Estimates from a network trained on simulations for known or invented materials (not calculations).

the Cd$_2$HgO$_2$S(01$\bar{1}$1) surface (No. 164) was studied in ML-r²SCAN+rVV10, where its ionization energy equals 5.58 eV. Al$_2$As$_3$CoO$_{12}$Sn$_3$ (No. 146) was studied in ML-r²SCAN+U, where its ΔE$_f$ equals -1.87 eV/atom. Within ML-r²SCAN, NbPt on amorphous ZrO2 (remark: a learned potential made the glass; this method failed a lab check) is found to have an EWF of 4.15 eV. Within ML-r²SCAN, the (001) surface of LiInSiO4 (P21/c) (from the bulk band edges) is found to have an ionization energy of 7.63 eV. Within ML-r²SCAN+rVV10, the Td-WTe$_2$/single-layer PdSe$_2$ junction is found to have a work of separation without relaxation of 0.28 J m⁻². Within ML-r²SCAN, an Os/α-Ga$_2$O$_3$(0001) Schottky contact is found to have an energy per unit interface area of 3.20 J m⁻². monolayer GaS on Mg(0001) was studied in ML-r²SCAN+rVV10 with HSE06 band edges (remark: this method failed a lab check), where its electron barrier height equals 0.44 eV. BaF$_6$MgV (No. 149) was studied in ML-r²SCAN+U+rVV10, where its effective mass of holes equals 39 m₀.